These calculated values have been blurred a little, so none is exact.

Result for a Σ5(310) GB in Mo with interstitial S at site 1, approximate r2SCAN (Ansatz, on a learned potential's structure, mesh ang: 32) level, segregation energy per point defect: -2.5 eV.
The valence band discontinuity ΔEv (positive if higher in the film) that approximate r2SCAN+rVV10 with HSE06 band edges assigns to a trigonal GST(0001)/cubic gallium antimonide (111)A stack is about -0.47 eV.
Question: For oxygen substituted for arsenic at the interface of Al0.25Ga0.75As grown on GaAs(001) (1.56×10¹⁴ per cm²), what is the bulk-to-interface segregation energy ΔE_seg (Al0.25Ga0.75As bulk reference) in approximate HSE06? Answer: about -0.05 eV.
Based on approximate HSE06, the (2+/+) charge transition level below the CBM for the F(i)–Au(Si) pair in diamond cubic silicon is estimated at 0.27 eV.
For a system consisting of KNbO3/La0.5Bi0.5ScO3 on KNbO3(001), the approximate dielectric-dependent hybrid with spin–orbit coupling valence band discontinuity ΔEv (positive if higher in the first layer) is about -0.69 eV.
